# Surrogate-model predictions (not first-principles results)

[ML-r2SCAN+rVV10] Co2Y2Se5 in P-4m2: stiffness matrix element C13 = 45 GPa
[ML-HSE06 hybrid DFT] Sr4SbTe2Br in I4/mmm: estimated lowest direct energy gap with spin–orbit effects = 1.50 eV
[ML-r2SCAN meta-GGA] Pd8Ti2Ge in Immm: interband ε2 at 1 eV = 31.5
[ML-r2SCAN meta-GGA] NiCaSrP2 in I-4m2: Curie–Weiss θ = 30 K
[ML-r2SCAN+rVV10 shifted to the HSE06 gap] C5H12RaCl2O11Cr2 in C2/m: Abbe value = 39.9
[ML-r2SCAN meta-GGA] Fe2I3Te in Pm: vibrational contribution to the free energy at 298 K = -63 meV atom⁻¹
[ML-r2SCAN+rVV10] Fm-3m CoSi2(110) on C2/m Zn2V2O7(021): interface dipole barrier = -0.76 eV
[ML-r2SCAN shifted to the HSE06 gap] GdGaO2Se in P3m1: long-wavelength refractive index = 2.32